{"compound": "amorphous Si89Al7Sc4 oxynitride with 9% N", "method": "ML-r2SCAN", "remark": "a learned potential made the glass", "formation energy [eV/atom]": -2.74}
{"compound": "R-3m KDyS2(0001) on P63/mmc MoS2(0001), fit 2", "method": "ML-r2SCAN+rVV10 with HSE06 band edges", "remark": "4f levels left out", "valence offset (film less substrate) [eV]": 0.91}
{"compound": "Rb2Na4P2O9", "space_group": "No. 123", "method": "ML-PBEsol", "formation energy [eV per atom]": -2.03}
{"compound": "BaLa2ZnO5", "space_group": "No. 140", "system": "potassium incorporated on the barium sublattice (K_Ba)", "method": "ML-r2SCAN with HSE06 band edges", "remark": "further charges may be stable", "transition level above valence band (0/-1) [eV]": 0.51}
{"compound": "Pa-3 MgTe2(110) on R-3 ZnTiO3(0001)", "method": "ML-r2SCAN+rVV10 with HSE06 band edges", "valence offset (film less substrate) [eV]": 2.85}
{"compound": "Be2RuNi6", "space_group": "P-1", "method": "ML-r2SCAN", "formation energy [eV per atom]": -0.09}
{"compound": "EuPdSb", "space_group": "Pnma", "method": "ML-r2SCAN", "plasma frequency [eV]": 2.46}
{"compound": "MoO2(101) [P42/mnm] contact to TeO3(0001) [R-3c]", "method": "ML-r2SCAN+rVV10 with HSE06 band edges", "remark": "this method failed a lab check", "electron barrier [eV]": -0.14}
{"compound": "C10H8FeN2O2S2", "space_group": "No. 14", "method": "ML-r2SCAN+rVV10", "mean electron effective mass [electron masses]": 6.7}
{"compound": "ErAu2/GaAs(001)", "method": "ML-r2SCAN with HSE06 band edges", "remark": "this method failed a lab check; 4f levels left out", "electron barrier [eV]": 0.31}
{"compound": "SrIr2Ga5", "space_group": "No. 71", "method": "ML-r2SCAN", "shear modulus [GPa]": 33.7}
{"compound": "amorphous Ge22Si78", "method": "ML-HSE06", "remark": "a learned potential made the glass", "estimated gap without tail states [eV]": 1.99}
{"compound": "amorphous Si48Ba41Ti11 oxide", "method": "ML-r2SCAN+rVV10", "remark": "a learned potential made the glass", "Young's modulus [GPa]": 54}
{"compound": "As31Ge35Se34 glass", "method": "ML-r2SCAN+rVV10", "remark": "a learned potential made the glass", "Young's modulus [GPa]": 31.4}
{"compound": "Ga3HfN4", "space_group": "No. 156", "method": "ML-r2SCAN", "estimated band gap [eV]": 0.00}
{"compound": "manganese", "space_group": "No. 225", "system": "dilute La dopant", "method": "ML-r2SCAN", "heat of solution from its element [eV]": 2.26}
{"compound": "LaLuO3(001) [Pnma] on AlGaN2(100) [Pmc21] [wurtzite (11-20)]", "method": "ML-r2SCAN+rVV10", "remark": "this method failed a lab check", "work of separation [J/m²]": 2.69}
{"compound": "79.3MgO–11.7Nb2O5–8.9SiO2 glass (mol%)", "method": "ML-r2SCAN+rVV10", "remark": "a learned potential made the glass", "formation energy [eV/atom]": -2.95}
{"compound": "Ge2TeN2", "space_group": "No. 1", "system": "nitrogen self-interstitial (N_i)", "method": "ML-r2SCAN with HSE06 band edges", "remark": "further charges may be stable", "transition level above valence band (0/-1) [eV]": 0.97}
{"compound": "Mg5SeTe4", "space_group": "I-4", "method": "ML-HSE06+D3", "estimated band gap [eV]": 3.27}
{"compound": "Sr(111) on Hf-ended SrHfO3(101) (orthorhombic perovskite structure)", "method": "ML-r2SCAN+rVV10 with HSE06 band edges", "electron barrier [eV]": 0.85}
{"compound": "Y4Sc6Cu2Ir3Ru5", "space_group": "No. 71", "method": "ML-r2SCAN", "bulk modulus [GPa]": 130}
{"compound": "MgBe7SiC5", "space_group": "No. 217", "system": "at 300 K", "method": "ML-r2SCAN", "isotopically pure lattice thermal conductivity [W/(m K)]": 25.5}
{"compound": "BaPbPt2O6", "space_group": "Cmcm", "method": "ML-r2SCAN", "estimated band gap [eV]": 1.54}